These calculated values have been blurred a little, so none is exact.

Property: metastable trap depth Ec − Et (-/0); system: Si-site Hf next to Si-site P in alpha-quartz SiO2 (P3221) (remark: Hf_Si–P_Si(-1) has rearranged away from the named sites; the host may rearrange around Hf_Si–P_Si(-1)); approximate HSE06 hybrid DFT value: 3.49 eV.
Note that the approximate HSE06 hybrid DFT metastable trap depth Ec − Et (2+/3+) for O-site N next to a H interstitial defect in anatase (TiO2) is about 1.96 eV.
Within the approximate HSE06 hybrid DFT approximation, the metastable donor ionization energy (0/+) for Ga-site Ge next to a native O interstitial in β-Ga2O3 (C2/m) takes the value 0.9 eV.
Applied to O-site F next to a N interstitial defect in monoclinic HfO2 (P21/c) (remark: F_O–N_i(-2) can rearrange into a lower defect; F_O–N_i can rearrange into a lower defect), approximate HSE06 hybrid DFT gives the metastable trap depth Ec − Et (2-/-) as 3.6 eV.
Approximate HSE06 hybrid DFT predicts the metastable trap depth Ec − Et (-/0) for Si on Y's site next to a vacancy of O in cubic Y2O3 (Ia-3) to be 0.85 eV.
The approximate HSE06 hybrid DFT value of the metastable trap depth Ec − Et (6+/7+) for Al-site C next to O-site C in alpha-Al2O3 (remark: the host may rearrange around C_Al–C_O(+7); C_Al–C_O(+7) may not be converged; a level of C_Al–C_O may be missing) is 4.67 eV.
